## Bi2AgK2Cs3 (R-3m)
ML-r2SCAN+rVV10 results
valence-band hole effective mass: 1.51 m0

## LuB3H12 (Fm-3c)
ML-r²SCAN results
valence-band hole effective mass: 1.10 m0